Values estimated by a neural network (not calculations):

crystal	functional	remark	electron barrier [eV]
CoPt (001) contact on AlN (10-10)	ML-r2SCAN+rVV10 with HSE06 band edges	this method failed a lab check	3.1
Ccce AuSn4(010) on Fm-3m PbSe(100)	ML-r2SCAN+rVV10 with HSE06 band edges	this method failed a lab check	-0.2
YbSi2 (11-21) contact on ferroelectric orthorhombic HfO2 (100)	ML-r2SCAN+rVV10 with HSE06 band edges	this method failed a lab check	1.5
Ru (10-11) contact on tetragonal BaTiO3 (100)	ML-r2SCAN+rVV10 with HSE06 band edges	this method failed a lab check	0.4
HfSiS (001) contact on AlInAs2 (100) [zincblende (110)]	ML-r2SCAN+rVV10 with HSE06 band edges	this method failed a lab check	0.8
Fm-3m Pb(100) on Pm-3m KTaO3(110), fit 2	ML-r2SCAN+rVV10 with HSE06 band edges	this method failed a lab check	-0.2
Pm-3m FeCo(110) on F-43m InP(110)	ML-r2SCAN+rVV10 with HSE06 band edges	this method failed a lab check	0.1
FePt (001) contact on MgF2 (110)	ML-r2SCAN+rVV10 with HSE06 band edges	this method failed a lab check	2.7
SrSn (010) contact on ZnSe (100)	ML-r2SCAN+rVV10 with HSE06 band edges	this method failed a lab check	0.5
P-6m2 WN(10-10) on P4/mbm RbAlF4(001)	ML-r2SCAN+rVV10 with HSE06 band edges	this method failed a lab check	5.6
NbP (001) contact on Lu2Si2O7 (110)	ML-r2SCAN+rVV10 with HSE06 band edges	this method failed a lab check	1.7
Zr5Te4 (110) contact on AlN (11-20)	ML-r2SCAN+rVV10 with HSE06 band edges	this method failed a lab check	2.5